# Neural-network predictions (not first-principles results)

Formula  Symmetry  Theory  Electronic density of states at the Fermi level N(EF) [per eV per atom]
V2WCo9  R3m  ML-DFT-r2SCAN  0.579